Task: estimate the ML-r2SCAN with HSE06's shift result for amorphous Y16In42Se42 (remark: a learned potential made the glass; this method failed a lab check).
Answer: estimated optical band gap (Tauc) 1.09 eV

Task: estimate the ML-r2SCAN+rVV10 result for P63/mmc Cd(10-11) on I-4 ZnAl2Te4(100) (remark: this method failed a lab check).
Answer: work of separation (WoS) 0.39 J m-2

Q: What does ML-r2SCAN give for FeCr4Mn5Hf2N12 (space group P4mm)?
A: The bulk modulus K is 210 GPa.

Q: What does ML-r2SCAN give for the (001) surface of InZnTlSe3 (space group I-42d)?
A: The surface formation energy is 0.21 J m-2.

Task: estimate the ML-r2SCAN result for Pd6CaAs4 (space group P-31m).
Answer: E_form -0.53 eV atom⁻¹

Task: estimate the ML-r2SCAN+rVV10, quasi-harmonic to first order result for Zr8Ce3Na9S19 (space group P4mm).
Answer: average linear CTE at 300 K (r2SCAN) 14.1 ppm/°C

Q: What does ML-r2SCAN+U give for V3ScO9 (space group C2/c) (remark: without LO-TO splitting)?
A: The top zone-centre optical mode is 1038 1/cm.

Task: estimate the ML-r2SCAN result for SrPtBi (space group F-43m).
Answer: bare plasma frequency ω_pl 4.32 eV

Task: estimate the ML-r2SCAN+rVV10 result for a film of BaTiO3(010) [Amm2] on Sc2Si2O7(110) [C2/m], fit 3 (remark: this method failed a lab check).
Answer: work of separation (WoS) 1.33 J m-2

Q: What does ML-r2SCAN give for amorphous Zr74La26 oxynitride with 15% N (remark: a learned potential made the glass)?
A: The static relative permittivity ε_r is 25.8.

Q: What does ML-r2SCAN give for Ti5Si2P2 (space group Cmce)?
A: The shear modulus G is 82 GPa.

Q: What does ML-r2SCAN give for Ca2ZnSnSe5 (space group Cmc21)?
A: The m_h is 1.06 mₑ.